crystal & space group & functional & remark & predicted minimum vertical gap between the valence and conduction bands [eV] \\
\hline
Ra$_{2}$BiAmO$_{6}$ & C2/m & ML-HSE & - & 1.91 \\
Be$_{2}$TiSiN$_{4}$ & Pc & ML-r2SCAN+rVV10 & - & 3.41 \\
C$_{20}$Hg$_{12}$Cd$_{3}$N$_{2}$S$_{12}$ & P$\bar{1}$ & ML-r2SCAN+rVV10 & - & 0.85 \\
Ti$_{3}$ZrO$_{8}$ & P1 & ML-r²SCAN & - & 3.05 \\
RbGdSi$_{2}$Te$_{2}$O$_{12}$ & C2 & ML-HSE & - & 4.92 \\
Pr$_{2}$NI$_{2}$F & Ibam & ML-HSE & 4f levels left out & 3.55 \\
Cs$_{3}$YSb$_{2}$P$_{6}$O$_{20}$ & C2/m & ML-HSE & - & 5.65 \\
Sr$_{2}$HfS$_{4}$ & Pbca & ML-r²SCAN & - & 2.00 \\